Machine-learning estimates, not calculations

Ti3AlC(111) grown on La2GeI2(0001) by surrogate r²SCAN+rVV10 (remark: this method failed a lab check: work of separation) => interface separation energy 0.67 J m-2
V(110) grown on Sc5Ge3(10-11) by surrogate r²SCAN+rVV10 => interface separation energy 2.98 J m-2
TmIn3(111) grown on RhSi(111) by surrogate r²SCAN+rVV10 => interface separation energy 3 J m-2
LaCuO3(10-14) grown on MnIr(112) by surrogate r²SCAN+rVV10 => interface separation energy 3.51 J m-2
BaAg2(011) grown on SrAgP(10-10) by surrogate r²SCAN+rVV10 (remark: this method failed a lab check: work of separation) => interface separation energy 0.94 J m-2
SiTe2(01-11) grown on Ag(111) by surrogate r²SCAN+rVV10 => interface separation energy 0.93 J m-2
Zr2Se(010) grown on La2O2Se(0001) by surrogate r²SCAN+rVV10 (remark: this method failed a lab check: work of separation) => interface separation energy 1.44 J m-2
Pd2Si(10-10) grown on V(110) by surrogate r²SCAN+rVV10 => interface separation energy 4.26 J m-2
Ta3B2(110) grown on CaCl2(110) by surrogate r²SCAN+rVV10 (remark: this method failed a lab check: work of separation) => interface separation energy 1.01 J m-2
Ce(001)/Ti-terminated PbTiO3(100) (tetragonal perovskite type) interface by surrogate r²SCAN+rVV10 (remark: this method failed a lab check: a work of adhesion's change between two substrates) => work of interfacial separation per unit area 2.55 J m-2
NbAs2(10-1) grown on AlPO4(0001) by surrogate r²SCAN+rVV10 (remark: this method failed a lab check: work of separation) => interface separation energy 0.69 J m-2
YIr2(100) grown on PtSb(10-10) by surrogate r²SCAN+rVV10 => interface separation energy 2.85 J m-2
Mo3Si(100) grown on Rh(111) by surrogate r²SCAN+rVV10 => interface separation energy 4.88 J m-2
Pd(100) grown on Co2Si(001) by surrogate r²SCAN+rVV10 => interface separation energy 4.05 J m-2
VIr3(100) grown on Nb3Te4(10-10) by surrogate r²SCAN+rVV10 => interface separation energy 2.61 J m-2
rhombohedral Al2O3(11-23) grown on RbHoO2(10-14) by surrogate r²SCAN+rVV10 => interface separation energy 1.88 J m-2